Note: every value here is a machine-learned estimate of the named method's result; none was calculated or measured. Some random noise has been added.

For the Al_Ge substitutional defect in the first coordination shell of interstitial Ni in germanium, the neutral-state binding energy expected from ML-predicted HSE06 is 1.19 eV.
In the case of Ba on the Si sublattice paired with W on a host lattice site at nearest-neighbour distance in Si (Fd-3m), the association energy (energy released on pairing, with all species neutral) from ML-predicted HSE06 is 2.60 eV.
Method: ML-predicted HSE06; property: interstitial detachment energy (cost of moving the added interstitial far from the cluster, all species neutral); structure: interstitial vanadium trapped by a complex of one vacancy and one Te on adjoining lattice sites in silicon; value: 3.0 eV.
ML-predicted r2SCAN puts the film-substrate work of separation (including relaxation, with the impurity remaining on the surface where it is more stable) for the Ta(110)/TiAl-ended antiperovskite-type Ti3AlN(001) interface after the addition of F impurities at 8.9e14 cm⁻² (remark: not checked against measurements) at 1.03 J/m².
When one Hf atom in an interstitial position located at the Ge(111)/Ca5Si3 boundary (remark: an idealized interface) is treated with ML-predicted r2SCAN, the interface segregation energy is about -0.8 eV.
Using ML-predicted HSE06, we find that the pair dissociation energy (energy needed to split the neutral pair into isolated neutral defects) for the vanadium-on-Ge substitution and Ru at an interstitial site in adjacent positions in the germanium lattice is 1.6 eV.
In the case of one Sb atom in place of a host Ge atom and the Al_i defect side by side in GeO2 (P3121), the pairing energy (isolated neutral defects minus neutral pair, positive if bound) from ML-predicted HSE06 is 2.1 eV.
The ML-predicted r2SCAN+rVV10 impurity-modified work of separation for the In(101)-on-baddeleyite-type ZrO2(111) interface carrying B at 6.7 atoms per nm² (remark: this method failed a lab check: a work of adhesion's change between two substrates) is 0.71 J/m².
With ML-predicted HSE06, the complex binding energy (sum of the two neutral formation energies minus that of the neutral pair) for Ru substituting for Al and interstitial Zr in adjacent positions in the zinc-blende AlAs lattice is 2.59 eV.
System: a monovacancy with one Zn and three As substituted in its first shell in Ge (Fd-3m) (remark: all defects neutral); functional: ML-predicted HSE06; overall binding energy: 5.64 eV.
Checked the ML-predicted HSE06 neutral complex binding energy for Na occupying one Ge site directly beside Pd occupying one Si site in SiGe and got 1.87 eV.
The short answer is that the ML-predicted r2SCAN energy of segregation (dopant at the optimal interface site minus dopant in the semiconductor) for Mg on a host lattice site at the interface of Si(111) with an overlayer of Zr5Ge3 (remark: an idealized interface) is -2.5 eV.
The ML-predicted HSE06 prediction for the defect-pair binding energy of a defect pair in germanium with interstitial F next to Al substituting for Ge (remark: all defects neutral) is 1.34 eV.
This section concerns Si2N2O with the Ga-on-Si substitution sitting right next to the Pd-on-N substitution, whose neutral-state binding energy in ML-predicted HSE06 is 2.05 eV.
Method: ML-predicted r2SCAN; property: interfacial work of separation (both surfaces relaxed, impurity retained by the one that binds it more strongly); structure: the Ru(0001)/Zr-ended orthorhombic perovskite-type CaZrO3(010) boundary decorated with Cl impurities at 7.3e14 cm⁻² (remark: not checked against measurements); value: about 0.6 J/m².
